Machine-learning estimates for real and hypothetical materials (not simulated directly)

an ML model of the study of a defect (r²SCAN, against HSE06's band edges) run on tetragonal ordered Ga0.75Al0.25P (I-42m, No. 121), Ni-for-Al substitution (Ni_Al) (remark: further charges may be stable) finished: defect's formation energy in mid-gap, under the growth that favours it = 1.37 eV
ML-r²SCAN run on NaSr2Lu2AsS4 (C2/m) finished: predicted band gap = 0.79 eV
ML-r²SCAN+rVV10 run on Si-B-Ca-O-N glass (cation ratio Si:B:Ca = 70:20:10, N/(N+O) = 0.85) (remark: a learned potential made the glass) finished: Young's modulus = 189 GPa
ML-r²SCAN run on WNi4 contact to CdS (000-1) finished: interface energy = 0.89 J/m²
ML-r²SCAN+U and HSE06 run on Y3BiO6 (Cmc21) finished: electronic permittivity = 4.41
ML-r²SCAN run on tetragonal TaMg8 (I4/mmm, No. 139), (211) surface plane finished: work function = 3.61 eV
ML-r²SCAN+D3 run on Si–Te–S glass (28 at.% Si, 57 at.% Te and 15 at.% S) (remark: a learned potential made the glass) finished: formation energy = -0.08 eV/atom
an ML model of the study of a defect (r²SCAN+rVV10, against HSE06's band edges, with one trapped carrier's self-interaction removed) run on cubic Mg3MnTe4 (P-43m, No. 215), As-for-Te substitution (As_Te) (remark: further charges may be stable) finished: defect's formation energy in mid-gap, under the growth that favours it = 0.77 eV
ML-r²SCAN run on tetragonal ZrNbAl6 (P4/mmm, No. 123) finished: shear modulus = 105 GPa
ML-r²SCAN run on RaBaAs (R3m), Ba and As on each other's sites, charge: 0 finished: energy to exchange two nearby atoms = 3.42 eV
ML-HSE06+SOC run on Si0.46875Ge0.53125/Ge heterojunction on Si0.5Ge0.5(001) (remark: this method failed a lab check) finished: hole barrier from the first layer into the second = -0.50 eV
ML-r²SCAN+rVV10 run on orthorhombic SrZnHfSe4 (Ama2, No. 40) finished: formation energy = -1.53 eV/atom